Estimates, from a fitted model

ML-estimated enthalpy of formation from the elements [eV per atom]
PrOF is -4.16
VCoO4 is -1.88
Pr0.01Nd0.99HO is -2.41
SrSi2Fe2 (I4/mmm, No. 139) is -0.37
Co(HgO)2 is -0.78
FePb is 0.16
Ba0.2Ca0.8Sb2 is -0.69
RbNbAlF9 is -3.46